Machine-learning estimates, not calculations

Formula, Theory, Remark, Work of separation [J/m²]
ThIr₅(0001) (P6/mmm)/TaSb₂(001) (C2/m), surrogate r2SCAN+rVV10, -, 4.82
Pm-3m ThRh3(110) on Pnma SrSnO3(010), surrogate r2SCAN+rVV10, this method failed a lab check: work of separation, 2.8
TiAl(110) (P4/mmm)/Nb₂GaC(0001) (P6₃/mmc), surrogate r2SCAN+rVV10, -, 4.45
W₂C(010) (Pbcn)/NbB₂(0001) (P6/mmm), surrogate r2SCAN+rVV10, -, 5.55
C2/m CuAl(11-2) on Pm-3m MgAg(100), surrogate r2SCAN+rVV10, -, 2.2
Pm-3m KZnF3(100) on Pnma CsPbBr3(010), surrogate r2SCAN+rVV10, -, 0.82
Ag(111) (Fm3̄m)/LaRh₂(110) (Fd3̄m), surrogate r2SCAN+rVV10, -, 2.32
AgGaSe₂(101) (I4̄2d)/Sr₄As₂O(110) (I4/mmm), surrogate r2SCAN+rVV10, -, 1.04
YPo(100) (Fm3̄m)/Mo₃B₂(201) (P4/mbm), surrogate r2SCAN+rVV10, -, 2.12
Sr₂NI(112̄0) (R3̄m)/KSnAs(101̄0) (P6₃mc), surrogate r2SCAN+rVV10, -, 0.73
BaO₂(110) (I4/mmm)/InAs(111)A (F4̄3m), surrogate r2SCAN+rVV10, -, 0.56
SrGa₄(103) (I4/mmm)/SrMg₂As₂(101̄1) (P3̄m1), surrogate r2SCAN+rVV10, this method failed a lab check: work of separation, 1.04
Y₂BiO₂(001) (I4/mmm)/ZrSe₃(001) (P2₁/m), surrogate r2SCAN+rVV10, this method failed a lab check: work of separation, 2.32
Sr(001) deposited on Co2Si-type Ni₂Si(100), surrogate r2SCAN+rVV10, "this method has passed no lab check, and failed one on pairs that react", 2.11
RuAl(100) (Pm3̄m)/CuAu(101) (P4/mmm), surrogate r2SCAN+rVV10, -, 3.52
C2/c BiVO4(110) on I4/mcm SrS2(100), surrogate r2SCAN+rVV10, -, 0.93